Estimated by a model fitted to DFT

| crystal | space group | case | method | remark | charge-state transition level (+3/+2) referenced to the VBM [eV] |
|---|---|---|---|---|---|
| 4H-SiC | P6<sub>3</sub>mc, no. 186 | Nb incorporated on the Si sublattice next to O incorporated on the C sublattice (Nb<sub>Si</sub>–O<sub>C</sub>) | estimated HSE06 | shallow levels aren't counted | 0.54 |